About these data: all values are estimated by a machine-learned model of the named method and are neither calculated nor measured. Some random noise has been added.

In this work, the relaxed work of separation (impurity left on the energetically preferred surface) for Rh(001) on Ti2N(111) with a sheet density of 9.3e14 C atoms per cm² between them (remark: this method has passed no lab check, and failed one on pairs that react) at the surrogate r2SCAN+rVV10 level is about 3.72 J m-2.
The relaxed work of adhesion for Cu(111) deposited over 6.5 atoms of H per square nanometre on B-terminated HfB2(0001) (remark: this method has passed no lab check, and failed one on pairs that react), according to surrogate r2SCAN+rVV10, is 2.4 J m-2.
Surrogate r2SCAN+rVV10 puts the work of separation (relaxed separated slabs minus the joined interface, per unit area, with the impurity on its preferred side) for the In(101)/baddeleyite-type HfO2(-111) junction incorporating 1/2 ML of Cr (remark: this method failed a lab check: a work of adhesion's change between two substrates) at 0.95 J m-2.
Here the relaxed separation work for a film of Ir(111) on PtCoO2(11-20) with 1.2e15 Mn atoms per square centimetre at the interface (remark: this method has passed no lab check, and failed one on pairs that react) is given by surrogate r2SCAN+rVV10 as 4.5 J m-2.
For Ta2O5(110) coated with Ir(001), with O at 1 monolayer coverage at the boundary (remark: not checked against measurements), the relaxed work of separation (cost per unit area of detaching the film, with the impurity on the more favourable face) expected from surrogate r2SCAN meta-GGA is about 0.1 J m-2.
In surrogate r2SCAN+rVV10, the relaxed separation work associated with TiAl(101) bonded to tetragonal zirconia-type HfO2(101) with 1.0e15 atoms/cm² of Ti in between (remark: this method failed a lab check: a work of adhesion's change between two substrates) is about 2.91 J m-2.
Checked the surrogate r2SCAN+rVV10 work of separation after relaxation for the NiAl(110)/Mo2C(111) boundary decorated with O at 0.22 monolayer coverage (remark: this method has passed no lab check, and failed one on pairs that react) and got 1.99 J m-2.
For the Nb(110)/NaCl(110) interface with a sheet density of 5.3e14 H atoms per cm² (remark: this method failed a lab check: a work of adhesion's change between two substrates), the surrogate r2SCAN+rVV10 relaxed separation energy per unit area is 0.6 J m-2.
We report the surrogate r2SCAN+rVV10 work of separation (relaxed, with the impurity staying on whichever surface gives the lower energy) for an overlayer of Co(0001) on La2SiO5(100) with Ti at 1.9 atoms per nm² at the buried interface (remark: this method failed a lab check: a work of adhesion's change between two substrates) as 1.5 J m-2.
With the surrogate r2SCAN meta-GGA functional, the relaxed interfacial work of separation for the Sr(111)/Ta2C(01-11) stack with 9.3 atoms/nm² of P between the layers (remark: not checked against measurements) works out to 1.88 J m-2.
The value we adopt for the surrogate r2SCAN+rVV10 work of separation of TiSi-terminated Ti5Si3(10-11) covered first with 9.0 Cl atoms per square nanometre and then with Cu(001) (remark: this method has passed no lab check, and failed one on pairs that react) is 0.8 J m-2.
If you need the relaxed film-substrate work of separation for Pt(001) on SrMoO4(112) with 12.1 C atoms per square nanometre between them (remark: not checked against measurements), surrogate r2SCAN meta-GGA gives about 0.22 J m-2.
